# Machine-learning estimates for materials that may not exist

With ML-r2SCAN, quasi-harmonic to first order, we obtain for Y5Bi3 (space group Pnma) a mean linear thermal expansion at 300 K by r2SCAN of 13 10⁻⁶/K.
Calculations on Al8SbP7 (space group F-43m) with ML-r2SCAN+rVV10 yield a mean linear thermal expansion at 300 K of 4 ppm/K.
With ML-r2SCAN, we obtain for Np6Al3BiP2Se2S10 (space group P-4m2) a mean linear thermal expansion at 300 K of 10 ppm/K.
With ML-r2SCAN, we obtain for Zr5GaFeC3 (space group P4/mmm) a mean linear thermal expansion at 300 K of 7 ppm/K.
With ML-r2SCAN, we obtain for Sr3N2 (space group Ia-3) a mean linear thermal expansion at 300 K of 11 ppm/K.
With ML-r2SCAN, we obtain for Sr2Zr7O16 (space group R-3) a mean linear thermal expansion at 300 K of 7 ppm/K.
Calculations on Fe2NbO5(OH) (space group Pmn21) with ML-r2SCAN, quasi-harmonic to first order yield a mean linear thermal expansion at 300 K by r2SCAN of 8 10⁻⁶/K.
Calculations on Sr8Pd2N (space group C2/m) with ML-r2SCAN+rVV10, quasi-harmonic to first order yield a mean linear thermal expansion at 300 K by r2SCAN of 16 10⁻⁶/K.
Calculations on Zn5O4F2 (space group Pmn21) with ML-r2SCAN yield a mean linear thermal expansion at 300 K of 5 ppm/K.
Calculations on CsGa5Sb3As3 (space group R3c) with ML-r2SCAN+rVV10 yield a mean linear thermal expansion at 300 K of 9 ppm/K.
With ML-r2SCAN, quasi-harmonic to first order, we obtain for YPt4CuGa2 (space group R-3m) a mean linear thermal expansion at 300 K by r2SCAN of 12 10⁻⁶/K.
With ML-r2SCAN, quasi-harmonic to first order, we obtain for ordered MgGe0.5Si0.5P2 (space group I-4) a mean linear thermal expansion at 300 K by r2SCAN of 4 10⁻⁶/K.
With ML-r2SCAN, quasi-harmonic to first order, we obtain for ordered AgIn0.0625Ga0.9375Se2 (space group I-4) a mean linear thermal expansion at 300 K by r2SCAN of 6 10⁻⁶/K.
Calculations on Rb4MgHgPd2F12 (space group C2) with ML-r2SCAN, quasi-harmonic to first order yield a mean linear thermal expansion at 300 K by r2SCAN of 21 10⁻⁶/K.
With ML-r2SCAN, quasi-harmonic to first order, we obtain for LaZrN2 (space group R-3m) a mean linear thermal expansion at 300 K by r2SCAN of 8 10⁻⁶/K.
With ML-r2SCAN, we obtain for Mg2Sn (space group Fm-3m) a mean linear thermal expansion at 300 K of 15 ppm/K.
Calculations on AlSb (space group F-43m) with ML-r2SCAN yield a mean linear thermal expansion at 300 K of 5 ppm/K.
With ML-r2SCAN, quasi-harmonic to first order, we obtain for Hf6Ta5IrSe6 (space group P4/mmm) a mean linear thermal expansion at 300 K by r2SCAN of 9 10⁻⁶/K.
With ML-r2SCAN, we obtain for MgNi2O3 (space group Cmmm) a mean linear thermal expansion at 300 K of 10 ppm/K.
Calculations on WFePd4 (space group P4/mmm) with ML-r2SCAN, quasi-harmonic to first order yield a mean linear thermal expansion at 300 K by r2SCAN of 11 10⁻⁶/K.
With ML-r2SCAN, we obtain for τ-boride Co20Ti3B6 a mean linear thermal expansion at 300 K of 11 ppm/K.
Calculations on Rb3In9TeAs6S7 (space group P21) with ML-r2SCAN+rVV10, quasi-harmonic to first order yield a mean linear thermal expansion at 300 K by r2SCAN of 10 10⁻⁶/K.
With ML-r2SCAN, we obtain for LaSi3 (space group Cmcm) a mean linear thermal expansion at 300 K of 14 ppm/K.
With ML-r2SCAN, quasi-harmonic to first order, we obtain for Sb18Mo2Os3Pd (space group Pn-3) a mean linear thermal expansion at 300 K by r2SCAN of 7 10⁻⁶/K.